Approximate values: calculated results with some random noise added.

The approximate r²SCAN data give the peak energy of the highest guest-atom jump for Va_Ge-mediated Se_Ge diffusion in germanium (Ge) (q=-2) as 0.2 eV.
Q: What is the approximate r²SCAN+rVV10 with HSE06 band edges conduction band step from GaSe to WSTe for WSTe on GaSe? A: about 0.1 eV.
At the approximate r²SCAN level, the migration barrier for 3D diffusion for Se migration by the vacancy mechanism in GaP (F-43m, zinc-blende, on P's site, paired with a vacancy of P, charge -2) is about 2.83 eV.
Turning to a film of rhombohedral InSe(0001) on rhombohedral Bi2Te3(0001), the approximate r²SCAN+rVV10 with HSE06 band edges valence band step from Bi2Te3 to InSe amounts to about -0.04 eV.
With approximate HSE, the Eb (energy released on pairing) for neutral defects for Zn-site In complexed with Se-site N in zinc selenide (ZnSe) is 3.44 eV.
According to approximate dielectric-dependent hybrid + SOC, the valence band step from SrZr0.5Ti0.5O3 to LaScO3 for the LaScO3/SrZr0.5Ti0.5O3 interface on LaScO3(001) equals about 0.02 eV.
We consider Al on Zn's site next to interstitial H in zinc-blende ZnSe (F-43m), for which the approximate HSE Eb (energy released on pairing) for Al_Zn• + H_i• → (Al_Zn-H_i)•• is about -0.4 eV.
In the approximate HSE description of Va_B-mediated La_B diffusion in zinc-blende boron nitride (F-43m, #216, q=-3), the migration barrier for 3D diffusion is about 5.32 eV.
